# Approximate values from a learned model for materials that may not exist

Calculations on Fe in an interstitial position in HfTiO<sub>4</sub> (hafnium titanium oxide) in No. 13 with ML-DFT-HSE06 (remark: further charges may be stable) yield a (0/-) acceptor level above the valence band of 4.15 eV.

With ML-r2SCAN with HSE06 band edges, we obtain for Hf vacancy in Gd2Hf2O7 in Pmm2 (remark: further charges may be stable) a (0/-) acceptor level above the valence band of 1.44 eV.

Calculations on interstitial P in KBe<sub>4</sub>P<sub>3</sub> (potassium beryllium phosphide) in No. 63 with ML-r2SCAN with HSE06 band edges (remark: further charges may be stable) yield a (0/-) acceptor level above the valence band of 0.82 eV.

Calculations on S vacancy in Fr4HfS4 in R-3 with ML-DFT-HSE06 (remark: further charges may be stable) yield a (0/-) acceptor level above the valence band of 3.87 eV.

With ML-r2SCAN with HSE06 band edges, we obtain for Fe on the Zn site in RbZn<sub>2</sub>(HPO<sub>4</sub>)(PO<sub>4</sub>) in No. 2 (remark: further charges may be stable) a (0/-) acceptor level above the valence band of 5.64 eV.

Calculations on Al on the Sn site in Pt<sub>2</sub>SnS<sub>6</sub> (platinum tin sulfide) in No. 12 with ML-r2SCAN+rVV10 with HSE06 band edges (remark: further charges may be stable) yield a (0/-) acceptor level above the valence band of 0.25 eV.

With ML-DFT-HSE06, we obtain for C on the O site in Tl<sub>2</sub>Ti<sub>4</sub>O<sub>9</sub> (thallium titanium oxide) in No. 2 (remark: further charges may be stable) a (0/-) acceptor level above the valence band of 1.69 eV.

With ML-DFT-HSE06, we obtain for Li on the Be site in Be<sub>2</sub>TeS in No. 122 (remark: further charges may be stable) a (0/-) acceptor level above the valence band of 0.51 eV.

With ML-r2SCAN with HSE06 band edges, we obtain for F on the S site in Mg<sub>3</sub>SeS<sub>2</sub> in No. 71 (remark: further charges may be stable) a (0/-) acceptor level above the valence band of 3.21 eV.

Calculations on vanadium on the Al site in Al<sub>7</sub>BN<sub>8</sub> in No. 8 with ML-r2SCAN with HSE06 band edges (remark: further charges may be stable) yield a (0/-) acceptor level above the valence band of 4.15 eV.

Calculations on Bi on the Cd site in BeCdSi<sub>2</sub>P<sub>4</sub> in No. 82 with ML-DD-RSH-CAM (remark: further charges may be stable) yield a (0/-) acceptor level above the valence band of 2.00 eV.

With ML-DFT-HSE06, we obtain for a Dy antisite on the Ge site in Dy<sub>4</sub>GeO<sub>8</sub> in No. 12 (remark: further charges may be stable; 4f levels left out) a (0/-) acceptor level above the valence band of 0.75 eV.